formula & symmetry & system & theory & remark & result \\
\hline
Zr$_{6}$S$_{2}$N & C2/m, no. 12 & - & ML-DFT-r2SCAN & - & E$_{form}$ -1.28 eV per atom \\
HfTiV$_{2}$N$_{2}$O$_{14}$ & Pc, no. 7 & - & an ML model of an optimally tuned hybrid with spin-orbit coupling & - & estimated bandgap energy 4.91 eV \\
HfSe$_{2}$ monolayer/ZrC(100) & - & - & ML-r2SCAN+rVV10 & - & work of adhesion W$_{adh}$ for rigid separation 0.69 J m-2 \\
Ca$_{2}$Ga$_{6}$As$_{3}$P$_{5}$ & P$\bar{4}$m2, no. 115 & P self-interstitial & ML-DFT-HSE06 & further charges may be stable & (1+/0) level relative to the valence band maximum 0.42 eV \\
B8Mo3IrRu8 & C2 & - & ML-DFT-r2SCAN & - & estimated bandgap energy 0.00 eV \\
CsKLi$_{6}$Si$_{8}$O$_{20}$ & P$\bar{1}$, no. 2 & - & ML-r2SCAN+rVV10 & - & shear modulus 29.3 GPa \\
KTaO$_{3}$/LaScO$_{3}$ heterojunction on a (001) Ba$_{0.5}$Ca$_{0.5}$TiO$_{3}$ substrate & - & - & an ML model of a dielectric-dependent hybrid+SOC & this method failed a lab check & barrier height for electrons going from KTaO$_{3}$ to LaScO$_{3}$ 2.67 eV \\
RbCeF$_{4}$ & Pnma, no. 62 & - & ML-r2SCAN+U and HSE06 & - & low-frequency dielectric constant 9.2 \\
amorphous Ti0.9Nb0.1O1.25N0.53 on GaN & - & - & ML-r2SCAN with hybrid band edges & a learned potential made the glass; this method failed a lab check & ΔE$_{c}$ (Ti$_{0.9}$Nb$_{0.1}$O$_{1.25}$N$_{0.53}$ minus GaN) 0.08 eV \\
Na$_{2}$GdTl$_{4}$I$_{6}$Br$_{3}$ & Cmce, no. 64 & - & ML-DFT-HSE06 & - & estimated bandgap energy 3.42 eV \\
NbW$_{2}$C$_{3}$ & P$\bar{6}$2m, no. 189 & - & ML-DFT-r2SCAN & - & E$_{form}$ -0.21 eV per atom \\
P$_{5}$H$_{12}$C$_{5}$N$_{4}$ & P2$_{1}$2$_{1}$2$_{1}$, no. 19 & - & ML-r2SCAN+rVV10 and HSE06 & - & electronic part of the relative permittivity (ε$_{el}$) 3.17 \\
Fr4SrCdTe4 & I222 & - & ML-r2SCAN+rVV10 & - & effective mass of a hole (m*$_{h}$) 2.47 mₑ \\
Ca2NiSn6 & Pmmm & - & ML-DFT-r2SCAN & - & E$_{form}$ -0.34 eV per atom \\
Mg$_{3}$Si$_{4}$Ni$_{6}$Ir$_{3}$ & C2/m, no. 12 & - & ML-DFT-r2SCAN & - & bulk modulus 175 GPa \\
RhIrP & F$\bar{4}$3m, no. 216 & (110)-oriented surface & ML-RPBE & - & DFT (RPBE) adsorption energy for H* -0.42 eV \\